ML estimates for known or invented materials (not first-principles results).

formula  symmetry  case  functional  remark  result
amorphous SiO2/HfO2 with an oxide layer of 50% P and 50% Ti  -  -  ML-r2SCAN meta-GGA  a learned potential made the glass; this method failed a lab check; the HfO2 is largely crystalline  ΔV_th -0.310 V
Li4Cr2Co4SiIr7  No. 10  -  ML-DFT (PBEsol)  -  estimated band-gap energy 0.00 eV
amorphous Zn64Hf36 oxide  -  -  ML-r2SCAN meta-GGA  a learned potential made the glass  ε(0) 16.0
PbMgCu2S4  No. 121  Mg(Cu) defect  ML-HSE06 hybrid DFT  further charges may be stable  transition level ε(+/0) measured from the VBM 0.95 eV
PdHfBi2  P21/c  -  ML-r²SCAN+rVV10  -  bulk modulus 49.7 GPa
amorphous Ti52Ni48 oxynitride with 50% N  -  -  ML-r²SCAN with HSE06's shift  a learned potential made the glass; this method failed a lab check  estimated Tauc gap 2.86 eV
GaCrO3  No. 26  at T = 300 K  ML-r2SCAN meta-GGA  -  κ_lat without phonon-isotope scattering 13.0 W m⁻¹ K⁻¹
aluminium oxide (Al2O3)  No. 12  (110)-oriented surface  ML-RPBE  -  RPBE ΔE_ads(*O) 2.57 eV